| crystal | space group | case | theory | result |
|---|---|---|---|---|
| PtMg2 | Fm-3m | (111) surface plane | ML-r2SCAN | r2SCAN Ead(CO) -1.01 eV |
| Hf4Ti3C2N2 | P6_3mc | (10-13) surface plane | ML-RPBE | E_ads(H) from RPBE -1.36 eV |
| NbGeAs | P4/nmm | (001) surface plane | ML-RPBE | E_ads(S) from RPBE -0.02 eV |
| LiAl3Si6 | Pmma | (001) surface | ML-r2SCAN | r2SCAN Ead(CO) -0.76 eV |
| TaRh2 | R3m | (11-20) surface plane | ML-r2SCAN | E_ads(H) from r2SCAN -0.83 eV |
| Sn3Cu2 | R-3m | (10-17) surface plane | an ML model of the study of adsorption in HSE06+D4 (starting from r²SCAN's structures) | H adsorption energy (HSE06+D4) 0.12 eV |
| YNiBS | P4/nmm | (001) surface | ML-RPBE | E_ads(O) from RPBE 0.47 eV |
| AgBiO2 | P3m1 | (11-20) surface plane | an ML model of the study of adsorption in HSE06 (starting from r²SCAN's structures) | OH adsorption energy (HSE06) 1.55 eV |